Machine-learning estimates

Formula & Method & Remark & Density [g/cm³] \\
\hline
La₀.₈₅Zr₀.₁₅OxNy glass (N/(N+O) = 0.05) & ML-r2SCAN+rVV10 & a learned potential made the glass & 6.10 \\
In₂O₃-SiO₂-ZnO-Al₂O₃ glass (32 mol% ZnO, 28.7 mol% In₂O₃ and 4.7 mol% Al₂O₃, balance SiO₂) & ML-r2SCAN+rVV10 & a learned potential made the glass & 5.14 \\
S₇Ta₇Te₈₆ glass & ML-r2SCAN+rVV10 & a learned potential made the glass & 5.67 \\
amorphous Ni67Co33 oxide & ML-r2SCAN+rVV10 & a learned potential made the glass & 5.79 \\
amorphous Ti80Hf20 oxynitride with 43% N & ML-r2SCAN+rVV10 & a learned potential made the glass & 5.47 \\
non-crystalline B₁₂Ni₆₄W₂₄ & ML-DFT-r2SCAN & a learned potential made the glass & 12.29 \\
La₂O₃-HfO₂ glass (40.8 mol% La₂O₃, balance HfO₂) & ML-r2SCAN+rVV10 & a learned potential made the glass & 7.46 \\
amorphous Bi78Ge17Hf5 oxide & ML-r2SCAN+rVV10 & a learned potential made the glass & 7.95 \\
non-crystalline B₂₃W₁₁Zr₆₆ & ML-DFT-r2SCAN & a learned potential made the glass & 7.47 \\
Ta₂O₅-GeO₂ glass (34.2 mol% Ta₂O₅, balance GeO₂) & ML-r2SCAN+rVV10 & a learned potential made the glass & 5.79 \\
non-crystalline Fe₇₄Nb₆Ni₂₀ & ML-DFT-r2SCAN & a learned potential made the glass & 8.01 \\
Ti₀.₆N₀.₄ glass & ML-DFT-r2SCAN & a learned potential made the glass & 4.72 \\
non-crystalline B₂₀Fe₂₆Ti₅₄ & ML-DFT-r2SCAN & a learned potential made the glass & 5.36 \\
ZnO-GeO₂-SnO₂-HfO₂ glass (13 mol% GeO₂, 8 mol% SnO₂ and 6 mol% HfO₂, balance ZnO) & ML-r2SCAN+rVV10 & a learned potential made the glass & 5.88 \\
Ge₃₀Lu₁₈Te₅₂ glass & ML-r2SCAN+rVV10 & a learned potential made the glass & 6.31 \\
non-crystalline Co₆₂Nb₈Si₁₈Zr₁₂ & ML-DFT-r2SCAN & a learned potential made the glass & 7.78 \\